Estimated by a model fitted to DFT

{"formula": "InGaAs2", "case": "+2 state of the Nb interstitial, ordered zinc-blende", "xc": "ML-r2SCAN", "migration enthalpy [eV]": 1.12}
{"formula": "bixbyite In2O3", "case": "1NN complex of the Li-on-In substitution with Se substituting for O", "xc": "surrogate HSE06", "binding energy (attraction positive) for Li_In(-2) + Se_O(0) → Li_In–Se_O(-2) [eV]": 0.81}
{"formula": "zincite (ZnO)", "case": "complex of C replacing an O atom and substitutional C on the Zn sublattice", "xc": "ML-estimated HSE06", "remark": "shallow levels aren't counted", "thermodynamic charge transition level (+4/+2) from the valence band [eV]": 0.72}
{"formula": "rutile TiO2", "sg": "P42/mnm", "case": "Li on the Ti sublattice directly beside Al occupying one Ti site", "xc": "ML-predicted HSE06", "remark": "shallow levels aren't counted", "distance of the -1/-2 level below the conduction band [eV]": 2.78}
{"formula": "monoclinic ZrO2", "sg": "P21/c", "case": "first-neighbour pair formed by the Al-on-Zr substitution and Sn occupying one Zr site", "xc": "ML-HSE06", "remark": "shallow levels aren't counted", "ε(0/-1) referenced to the valence band edge [eV]": 0.93}
{"formula": "tetragonal SrTiO3", "case": "O-on-Ti substitution as a nearest neighbour of As occupying one Sr site", "xc": "surrogate HSE06", "remark": "shallow levels aren't counted", "energy of the +3/+1 transition above the valence band top [eV]": 1.42}
{"formula": "diamond cubic Si", "sg": "Fd-3m", "case": "interstitial Fe atom as a nearest neighbour of an extra Co atom between lattice sites", "xc": "estimated HSE06", "remark": "shallow levels aren't counted", "position of the +2/+1 level above the VBM [eV]": 0.27}
{"formula": "beta-Si3N4", "sg": "P63/m", "case": "Al_Si-Fe_Si complex", "xc": "ML-estimated HSE06", "binding energy (attraction positive) for Al_Si(0) + Fe_Si(+1) → Al_Si–Fe_Si(+1) [eV]": 0.4}